# Surrogate-model predictions for real and hypothetical materials (not simulated directly)

* Fm-3m NbN(100) on P-6m2 InSe(0001): ML-r2SCAN+rVV10 with HSE06 band edges (remark: this method failed a lab check) n-SBH -0.20 eV
* Co2B(101) (I4/mcm)/WSe2(0001) (P63/mmc) interface: ML-r2SCAN+rVV10 with HSE06 band edges (remark: this method failed a lab check) n-SBH 0.53 eV
* HfB12(100) (Fm-3m)/PrOBr(001) (P4/nmm) interface: ML-r2SCAN+rVV10 with HSE06 band edges (remark: this method failed a lab check; 4f levels left out) n-SBH 1.57 eV
* YSe(100) (Fm-3m)/Dy2O2Te(103) (I4/mmm) interface: ML-r2SCAN+rVV10 with HSE06 band edges (remark: this method failed a lab check; 4f levels left out) n-SBH 0.06 eV
* Ag(100) (Fm-3m)/SiC2N4(111) (Pn-3m) interface: ML-r2SCAN+rVV10 with HSE06 band edges (remark: this method failed a lab check) n-SBH 3.12 eV
* Pt(110) (Fm-3m)/PdS2(001) (Pbca) interface: ML-r2SCAN+rVV10 with HSE06 band edges (remark: this method failed a lab check) n-SBH 0.36 eV
* P63/m Nb3Te4(10-10) on Fm-3m NdN(100): ML-r2SCAN+rVV10 with HSE06 band edges (remark: this method failed a lab check; 4f levels left out) n-SBH -0.43 eV
* W(111) (Pm-3n)/BaZrO3(100) (Pm-3m) interface: ML-r2SCAN+rVV10 with HSE06 band edges (remark: this method failed a lab check) n-SBH 1.19 eV
* V3B4(001) (Immm)/CaTa4O11(11-22) (P6322) interface: ML-r2SCAN+rVV10 with HSE06 band edges (remark: this method failed a lab check) n-SBH 1.00 eV
* Ti3Se4(10-10) (P63/m)/BN(0001) (P63/mmc) interface: ML-r2SCAN+rVV10 with HSE06 band edges (remark: this method failed a lab check) n-SBH 2.12 eV
* Al(100) (Fm-3m)/HfSe2(0001) (P-3m1) interface: ML-r2SCAN+rVV10 with HSE06 band edges (remark: this method failed a lab check) n-SBH 0.16 eV
* TmAu(100) (Pm-3m)/GaTe(20-1) (C2/m) interface: ML-r2SCAN+rVV10 with HSE06 band edges (remark: this method failed a lab check; 4f levels left out) n-SBH 1.15 eV
* Fm-3m Au(100) on Cmcm CaSO4(010): ML-r2SCAN+rVV10 with HSE06 band edges (remark: this method failed a lab check) n-SBH 4.40 eV
* Au(111) (Fm-3m)/OsP2(010) (Pnnm) interface: ML-r2SCAN+rVV10 with HSE06 band edges (remark: this method failed a lab check) n-SBH 0.20 eV
* V(110) (Im-3m)/GaSe(0001) (P-6m2) interface: ML-r2SCAN+rVV10 with HSE06 band edges (remark: this method failed a lab check) n-SBH 1.17 eV
* ZrH2(101) (I4/mmm)/AlN(10-10) (P63mc) interface: ML-r2SCAN+rVV10 with HSE06 band edges (remark: this method failed a lab check) n-SBH 2.45 eV
* WC(11-20) (P-6m2)/InGa3N4(010) (Cm) [wurtzite (11-20)] interface: ML-r2SCAN+rVV10 with HSE06 band edges (remark: this method failed a lab check) n-SBH 0.09 eV
* Pnma IrGe(001) on Fm-3m YN(100): ML-r2SCAN+rVV10 with HSE06 band edges (remark: this method failed a lab check) n-SBH -0.17 eV
* P63/mmc RhTe(10-10) on Pnma LaGaO3(001), fit 2: ML-r2SCAN+rVV10 with HSE06 band edges (remark: this method failed a lab check) n-SBH 2.72 eV
* CuSe2(010) (Pnnm)/GeF2(101) (P212121) interface: ML-r2SCAN+rVV10 with HSE06 band edges (remark: this method failed a lab check) n-SBH 3.10 eV
* Pm-3n V3Ge(100) on Fm-3m CdO(100): ML-r2SCAN+rVV10 with HSE06 band edges (remark: this method failed a lab check) n-SBH -1.05 eV
* YSi2(103) (I41/amd)/KLaS2(10-14) (R-3m) interface: ML-r2SCAN+rVV10 with HSE06 band edges (remark: this method failed a lab check) n-SBH 1.06 eV
* TiW(100) (Fd-3m) [bcc (100)]/BeO(10-10) (P63mc) interface: ML-r2SCAN+rVV10 with HSE06 band edges (remark: this method failed a lab check) n-SBH 4.44 eV
* Hf(0001) (P63/mmc)/TlInS2(0001) (P63/mmc) interface: ML-r2SCAN+rVV10 with HSE06 band edges (remark: this method failed a lab check) n-SBH -0.04 eV